Estimated by a model fitted to DFT

crystal, symmetry, system, theory, remark, result
w-AlN, -, Si_N-Ti_Al pair, ML-HSE06, -, neutral binding energy 2.44 eV
monoclinic HfO2, P21/c, Fe_Hf-Nb_Hf complex, ML-predicted HSE06, -, neutral complex dissociation energy 2.94 eV
"In0.5Ga0.5As, with In and Ga in alternate (001) planes (the real alloy is mostly random)", -, Sc substituting for In immediately neighbouring Li at an interstitial site, ML-predicted HSE06, -, binding energy (positive if they attract) (between neutral defects) 0 eV
SiC, P63mc, "migration of interstitial O, 4H, charge +2", surrogate r2SCAN, -, energy barrier for diffusion (excluding formation) 3.03 eV
Si, -, "Lu_Si bound to a nearest-neighbour Si vacancy carrying total charge -1, diamond-cubic", ML-HSE06, -, activation energy for migration 2.55 eV
cubic Sc2O3, -, single Na interstitial as a nearest neighbour of the Cu_i defect, ML-estimated HSE06, shallow levels aren't counted, +4/+3 level relative to the VBM 0.24 eV
monoclinic ZrO2, P21/c, W-on-Zr substitution and a single P atom replacing O on neighbouring sites, ML-estimated HSE06, -, Fermi-level-dependent binding energy at mid-gap 1.52 eV
β-Ga2O3, -, interstitial He carrying total charge 0, ML-r2SCAN, -, rate-limiting migration barrier 0.58 eV
tetragonal GeO2, -, single Y atom replacing Ge paired with interstitial Cu at nearest-neighbour distance, ML-HSE06, shallow levels aren't counted, ε(+2/+1) above the valence band maximum 0.47 eV
α-GaN, -, F at a N site paired with a Li interstitial, estimated HSE06, -, fixed-charge binding energy (q = +3) -1.01 eV
HfZrO4, Pc, "complex of substitutional Cd on the Zr sublattice and a Na atom occupying a Zr site, an ordered alloy", ML-predicted HSE06, shallow levels aren't counted, location of ε(-2/-3) above the valence band edge 1.54 eV
"SiGe, ordered as zinc blende (the real alloy is random)", -, nearest-neighbor pair of a Be interstitial and a Na atom occupying a Si site, ML-estimated HSE06, shallow levels aren't counted, transition level above valence band (+1/-1) 0.29 eV
AlAs, F-43m, "+1 state of Au_int, zinc-blende", surrogate HSE06, -, energy barrier for diffusion (excluding formation) 0.45 eV
2H-MoS2, P63/mmc, nearest-neighbor pair of Sc in place of one Mo atom and substitutional Cl on the S sublattice, ML-estimated HSE06, shallow levels aren't counted, "0/-1 level, VBM-referenced 0.17 eV"
theta-Al2O3, C2/m, nearest-neighbor pair of Li in place of one Al atom and Br in place of one O atom, ML-predicted HSE06, -, fixed-charge binding energy (q = +3) 2.97 eV
GaSb, F-43m, "Se interstitial in charge state -2, zinc-blende", surrogate r2SCAN, -, energy barrier for diffusion (excluding formation) 1.08 eV
rutile SnO2, -, H atom at an interstitial site beside substitutional S on the O sublattice, estimated HSE06, -, equilibrium binding energy at mid-gap 0.16 eV
zinc-blende GaAs, -, vacancy left by a missing As atom next to Ti occupying one Ga site, ML-estimated HSE06, shallow levels aren't counted, ε(-1/-2) referenced to the valence band edge 1.31 eV
c-In2O3, -, complex of In-site Ca and vanadium in an interstitial position, ML-DFT-HSE06, -, E_bind for neutral pair from neutral constituents (positive = bound) 2.95 eV
diamond (C), -, "complex of Be in place of one C atom and an extra, interstitial N atom", estimated HSE06, -, energy gain upon Be_C(-1) + N_i(0) → Be_C–N_i(-1) 3.62 eV
low quartz (SiO2), -, silicon vacancy beside a B_Si substitution, ML-predicted HSE06, shallow levels aren't counted, -4/-5 thermodynamic level below the CBM 1.5 eV
2H-WSe2, P63/mmc, nearest-neighbor pair of Zr replacing a W atom and an O atom occupying a Se site, estimated HSE06, -, binding energy of the complex formed via O_Se(0) + Zr_W(-1) → O_Se–Zr_W(-1) 0.59 eV
beta-Si3N4, -, Ga on Si's site next to Ti on Si's site, surrogate HSE06, -, equilibrium binding energy at the valence band's top 0.04 eV
rhombohedral LaAlO3, -, Mn on Al's site next to Sr on La's site, estimated HSE06, -, defect-pair binding energy for Mn_Al(0) + Sr_La(-1) → Mn_Al–Sr_La(-1) 0.13 eV